Approximate values from a learned model for real and hypothetical materials (not calculations):

When a-Al0.36Y0.35Si0.29Ox is calculated with ML-r2SCAN (remark: a learned potential made the glass), the formation energy per atom (ΔE_f) is -3.32 eV per atom.
We ran ML-r2SCAN on amorphous Si52Y48 oxynitride with 27% N (remark: a learned potential made the glass) and found that its formation energy per atom (ΔE_f) is -2.82 eV per atom.
We ran ML-r2SCAN on amorphous Si85Y9Al6 oxide (remark: a learned potential made the glass) and found that its formation energy per atom (ΔE_f) is -2.99 eV per atom.
When a-Te0.77Se0.15Si0.05S0.03 is calculated with ML-r²SCAN+D3 (remark: a learned potential made the glass), the formation energy per atom (ΔE_f) is 0.06 eV per atom.
When a-Ta0.54Si0.46Ox is calculated with ML-r2SCAN (remark: a learned potential made the glass), the formation energy per atom (ΔE_f) is -2.93 eV per atom.
We ran ML-r²SCAN+D3 on GeSiSbSeS glass (atomic ratio Ge:Si:Sb:Se:S = 6:25:11:7:51) (remark: a learned potential made the glass) and found that its formation energy per atom (ΔE_f) is -0.44 eV per atom.
When glassy silicon lanthanum titanium oxynitride (La/(Si+La+Ti) = 0.12, Ti/(Si+La+Ti) = 0.07, N/(N+O) = 0.09) is calculated with ML-r2SCAN (remark: a learned potential made the glass), the formation energy per atom (ΔE_f) is -2.83 eV per atom.
We ran ML-r2SCAN on amorphous As76Al18Ti6 oxynitride with 6% N (remark: a learned potential made the glass) and found that its formation energy per atom (ΔE_f) is -2.06 eV per atom.
We ran ML-r2SCAN on amorphous Ta57Al19Mn13Si11 oxide (remark: a learned potential made the glass) and found that its formation energy per atom (ΔE_f) is -2.85 eV per atom.
We ran ML-r2SCAN on a-La0.5Si0.44Al0.06Ox (remark: a learned potential made the glass) and found that its formation energy per atom (ΔE_f) is -3.39 eV per atom.
We ran ML-r²SCAN+D3 on a-Se0.64Te0.17Ge0.1As0.09 (remark: a learned potential made the glass) and found that its formation energy per atom (ΔE_f) is -0.02 eV per atom.
When amorphous silicon lanthanum yttrium oxynitride (Si0.68La0.25Y0.07O1.503N0.225) is calculated with ML-r2SCAN (remark: a learned potential made the glass), the formation energy per atom (ΔE_f) is -2.92 eV per atom.
We ran ML-r²SCAN+D3 on a-As0.41Se0.37Te0.13Si0.09 (remark: a learned potential made the glass) and found that its formation energy per atom (ΔE_f) is -0.05 eV per atom.
We ran ML-r2SCAN on a-Si0.46Al0.34La0.2Ox (remark: a learned potential made the glass) and found that its formation energy per atom (ΔE_f) is -3.16 eV per atom.
We ran ML-r²SCAN+D3 on a-Si0.35As0.25Sb0.21Se0.19 (remark: a learned potential made the glass) and found that its formation energy per atom (ΔE_f) is -0.05 eV per atom.
We ran ML-r2SCAN on a-Al0.46Ta0.26Si0.23Ti0.05Ox (remark: a learned potential made the glass) and found that its formation energy per atom (ΔE_f) is -3.02 eV per atom.